compound & space group & functional & result \\
\hline
tetragonal Hf$_2$Mo & I4/mmm & ML-r²SCAN & intraband plasma frequency 4.89 eV \\
orthorhombic Hf$_5$Sn$_2$As$_2$ & Cmce & ML-r²SCAN & intraband plasma frequency 2.11 eV \\
trigonal Te$_2$O & P$\bar{3}$1m & ML-r²SCAN & Drude plasma frequency calculated with r2SCAN 2.77 eV \\
Ni6FePt5 & P42/nmc & ML-r²SCAN & intraband plasma frequency 5.92 eV \\
tetragonal Ca$_2$Ir$_4$GaZn$_3$ & P$\bar{4}$m2 & ML-r²SCAN & intraband plasma frequency 3.46 eV \\
hexagonal Ti$_3$Os$_3$SiP$_2$ & P$\bar{6}$2m & ML-r2SCAN+rVV10 & intraband plasma frequency 2.83 eV \\
hexagonal ScIn$_3$ & P6$_3$/mmc & ML-r²SCAN & intraband plasma frequency 4.96 eV \\
Ca4Ta8Zn11Rh & P-6m2 & ML-r²SCAN & intraband plasma frequency 2.55 eV \\
orthorhombic Ca$_3$Ag$_8$Ga$_3$ & Immm & ML-r²SCAN & intraband plasma frequency 4.49 eV \\
tetragonal CaFeAgP & P4/nmm & ML-r²SCAN & intraband plasma frequency 2.76 eV \\
hexagonal Ti$_4$GaSiN$_2$ & P$\bar{6}$m2 & ML-r²SCAN & intraband plasma frequency 3.91 eV \\
hexagonal Au$_2$GaSi$_2$ & P6$_3$/mmc & ML-r²SCAN & intraband plasma frequency 6.23 eV \\
rhombohedral Fe$_3$GaAs$_2$ & R$\bar{3}$m & ML-r²SCAN & intraband plasma frequency 2.24 eV \\
monoclinic La$_2$SiAlC & C2/m & ML-r²SCAN & intraband plasma frequency 2.50 eV \\
orthorhombic TiNbNiPt & Pmmm & ML-r²SCAN & intraband plasma frequency 5.69 eV \\
orthorhombic SrCu$_4$P$_2$ & Cmmm & ML-r²SCAN & intraband plasma frequency 4.76 eV \\
hexagonal Ag$_{10}$Sn$_3$ & P6$_3$/m & ML-r²SCAN & intraband plasma frequency 5.50 eV \\
monoclinic TaAlW & C2/m & ML-r²SCAN & intraband plasma frequency 3.50 eV \\
rhombohedral LaYMg$_2$Ag$_4$ & R$\bar{3}$m & ML-r²SCAN & intraband plasma frequency 4.40 eV \\
cubic Mo$_4$CrRu$_3$ & I$\bar{4}$3m & ML-r²SCAN & intraband plasma frequency 4.01 eV \\
rhombohedral Nb$_4$Ru & R$\bar{3}$m & ML-r2SCAN, from the Fermi surface & average plasma frequency ω$_p$ 5.90 eV \\
orthorhombic La$_4$Sb$_3$Se & Cmmm & ML-r2SCAN, from the Fermi surface & average plasma frequency ω$_p$ 3.03 eV \\
tetragonal Cu$_2$MgInS$_4$ & I$\bar{4}$2m & ML-r²SCAN & intraband plasma frequency 2.19 eV \\
La6AuCu2 & P21/c & ML-r²SCAN & intraband plasma frequency 1.76 eV \\